{"formula": "Sr(111) bonded to FeB-type TiB(101)", "xc": "ML-r2SCAN+rVV10", "remark": "this method failed a lab check", "work of separation [J/m²]": 1.93}
{"formula": "Au(111) bonded to pseudobrookite-type Ta₃N₅(110)", "xc": "ML-r2SCAN+rVV10", "remark": "this method failed a lab check", "work of separation [J/m²]": 1.06}